Calculated results with some random noise added

GeO2 in P3121, Sn migration by the interstitial mechanism, α-quartz, charge +4; approximate DFT-HSE06 (remark: r2SCAN's barrier changed by -0.35 eV from the smaller supercell to the larger, so it may not be converged in the cell's size); migration energy barrier along the [0 0 1] direction: 1.41 eV